Note: every value here is a machine-learned estimate of the named method's result; none was calculated or measured. Some random noise has been added.

The ML-predicted DFT (r2SCAN) data give the segregation energy (dopant energy at the best interface site minus that inside the semiconductor) for the Nb interstitial at the junction of Cr3Si (A15) and Si(110) (remark: an idealized interface) as -2.3 eV.
According to ML-predicted DFT (r2SCAN), the segregation energy (negative when the best interface site is more stable than a site inside the semiconductor) for an interface between Mo3P and Si(111) containing the Sb_Si substitutional defect (remark: an idealized interface) equals -0.6 eV.
The table lists the ML-predicted hybrid DFT (HSE06) Eb (energy released on pairing) for neutral pair from neutral constituents for a complex of a Re substitutional and a Na substitutional in diamond cubic Si as 1.6 eV.
For a system consisting of the complex formed by substitutional Br and substitutional Ru in diamond (carbon), the ML-predicted hybrid DFT (HSE06) binding energy (positive if they attract) (between neutral defects) is 4.3 eV.
